Approximate values: calculated results with some random noise added.

Turning to Al on Ga's site next to C on N's site in wurtzite GaN (P63mc), the approximate hybrid DFT (HSE06) pairing energy for Fermi energy at mid-gap (positive means attraction) amounts to about 0.02 eV.
Method: approximate PBE0; property: pairing energy for (Mg_{B}-S_{N})^0 from Mg_{B}^- + S_{N}^+ (positive means attraction); structure: the complex formed by a Mg-for-B substitution and a S-for-N substitution in BN (F-43m, no. 216); value: 0.2 eV.
For reference, the approximate hybrid DFT (HSE06) pairing energy for (Zr_{Hf}-O_{i})^2- from Zr_{Hf}^0 + O_{i}^2- (positive means attraction) for the complex formed by a Zr-for-Hf substitution and interstitial O in monoclinic HfO2 (P2_1/c, no. 14) is 0.40 eV.
At the approximate PBE0 level, the pairing energy for (B_{Be}-V_{O})^3- from B_{Be}^3- + V_{O}^0 (positive means attraction) for the complex formed by a B-for-Be substitution and a missing O atom in wurtzite BeO (remark: B_Be–v_O(-3) can rearrange into a lower defect; B_Be–v_O can rearrange into a lower defect) is 2.44 eV.
The approximate hybrid DFT (HSE06) number for the pairing energy for Fermi energy at mid-gap (positive means attraction) of the complex formed by H at an interstitial site and H at an interstitial site in α-SnO (P4/nmm, no. 129) is about 0.68 eV.
We report the approximate PBE0 pairing energy for (Lu_{Hf}-Sc_{Hf})^2+ from Lu_{Hf}^+ + Sc_{Hf}^+ (positive means attraction) for Lu on Hf's site next to Sc on Hf's site in monoclinic HfO2 (P21/c) (remark: the host may rearrange around Lu_Hf–Sc_Hf(+2); the host may rearrange around Sc_Hf(+1)) as 0.64 eV.
Applied to the complex formed by a C-for-N substitution and a Sc-for-Al substitution in wurtzite AlN, approximate PBE0 gives the pairing energy for (C_{N}-Sc_{Al})^0 from C_{N}^0 + Sc_{Al}^0 (positive means attraction) as about 0.6 eV.
The approximate hybrid DFT (HSE06) functional places the pairing energy for (As_{N}-Ga_{i})^+ from As_{N}^0 + Ga_{i}^+ (positive means attraction) for the complex formed by an As-for-N substitution and interstitial Ga in alpha-GaN at about 0.36 eV.
At the approximate DFT (r2SCAN) level, the pairing energy for (P_{C}-Sc_{Si})^+ from P_{C}^+ + Sc_{Si}^0 (positive means attraction) for the complex formed by a P-for-C substitution and a Sc-for-Si substitution in 4H-SiC is about 0.60 eV.
The approximate hybrid DFT (HSE06) functional places the pairing energy for (Hf_{Al}-S_{N})^2+ from Hf_{Al}^+ + S_{N}^+ (positive means attraction) for Hf on Al's site next to S on N's site in wurtzite AlN (P63mc) at -0.80 eV.
Approximate DFT (r2SCAN) puts the pairing energy for (N_{O}-Y_{Hf})^+ from N_{O}^2+ + Y_{Hf}^- (positive means attraction) for N on O's site next to Y on Hf's site in HfSiO4 (I41/amd) (remark: the host may rearrange around N_O–Y_Hf(+1)) at 1.3 eV.
Here the pairing energy for (Ca_{Y}-V_{Y})^4- from Ca_{Y}^- + V_{Y}^3- (positive means attraction) for the complex formed by a Ca-for-Y substitution and a missing Y atom in cubic Y2O3 (Ia-3, no. 206) (remark: Ca_Y–v_Y(-4) may not be converged) is given by approximate PBE0 as about -0.7 eV.
Density functional theory with approximate DFT (r2SCAN) puts the pairing energy for (Si_{Ge}-F_{i})^+ from Si_{Ge}^0 + F_{i}^+ (positive means attraction) for the complex formed by Si at a substitutional site and F at an interstitial site in alpha-Ge at about 0.4 eV.
The short answer is that the approximate hybrid DFT (HSE06) pairing energy for (Al_{Si}-N_{C})^0 from Al_{Si}^- + N_{C}^+ (positive means attraction) for the complex formed by an Al-for-Si substitution and a N-for-C substitution in β-SiC is about 0.77 eV.
